crystal & symmetry & case & method & remark & result \\
\hline
GeO$_2$ & C222$_1$, orthorhombic & O-site N (NO) & ML-DFT-HSE06 & further charges may be stable & transition level above valence band (+1/0) 1.30 eV \\
LaPd6Te6 & Immm & - & ML-DFT-r2SCAN & - & plasma frequency 2.78 eV \\